ML-DFT-r2SCAN gives MnNiIrAl [F-43m, no. 216] an ε2^inter(5 eV) of 8.6.

ML-DFT-r2SCAN gives NdNi2P2 [I4/mmm] an ε2^inter(5 eV) of 8.9.

ML-DFT-r2SCAN gives Ta2Nb5Ni6 [R-3m, no. 166] an ε2^inter(5 eV) of 11.0.

ML-DFT-r2SCAN predicts that NbCo5Ni6Ir [Pmmm, no. 47] has an ε2^inter(5 eV) of 6.48.

ML-DFT-r2SCAN gives LaCo2B2C [I4/mmm, no. 139] an ε2^inter(5 eV) of 6.30.

ML-DFT-r2SCAN gives PdGa2 [Fddd] an ε2^inter(5 eV) of 7.25.

ML-DFT-r2SCAN predicts that YWMnSi2 [I-4m2, no. 119] has an ε2^inter(5 eV) of 9.1.

ML-DFT-r2SCAN predicts that Er6MgZr12Sn3Bi2 [P4/mmm, no. 123] has an ε2^inter(5 eV) of 8.42.

ML-DFT-r2SCAN predicts that ZrTa2Al5 [I4/mmm, no. 139] has an ε2^inter(5 eV) of 11.3.

ML-DFT-r2SCAN predicts that Zn12Ni5Ir3Pd10 [P4/mmm, no. 123] has an ε2^inter(5 eV) of 6.39.

ML-DFT-r2SCAN predicts that MgZrAu2Ag2 [P-3m1, no. 164] has an ε2^inter(5 eV) of 6.79.

ML-DFT-r2SCAN predicts that Cu2AgIn [Fm-3m] has an ε2^inter(5 eV) of 4.61.

ML-DFT-r2SCAN gives Ca2P3 [R-3m, no. 166] an ε2^inter(5 eV) of 8.9.

ML-DFT-r2SCAN predicts that Sc6Ir2Rh [Immm, no. 71] has an ε2^inter(5 eV) of 8.8.

ML-DFT-r2SCAN predicts that V4AgZnCo2 [Imm2, no. 44] has an ε2^inter(5 eV) of 7.72.

ML-DFT-r2SCAN gives YCuAgZr [F-43m] an ε2^inter(5 eV) of 7.68.